Learned estimates of DFT results for real and hypothetical materials:

We ran ML-r²SCAN+U on monoclinic KSnCeCl6 in Cm, No. 8 and found that its distance to the next conduction band of its spin is 0.02 eV.
When CoMnNbNiSb in #160 is calculated with ML-r2SCAN, the absorption of a small sphere in water (400 to 700 nm) is 8.10 μm²/μm³.
We ran ML-r2SCAN on Ce<sub>2</sub>F<sub>2</sub>OSe in #166 and found that its highest polar longitudinal frequency is 492 cm-1.
When Cs<sub>3</sub>La<sub>3</sub>S<sub>8</sub>U in #166 is calculated with ML-r²SCAN+rVV10, the hole mass (along c) is 26.0 m_e.